{"compound": "K3VO3S", "space_group": "P21/m", "system": "N on O's site", "method": "ML-r2SCAN with HSE06 band edges", "remark": "further charges may be stable", "transition level above valence band (0/-1) [eV]": 1.83}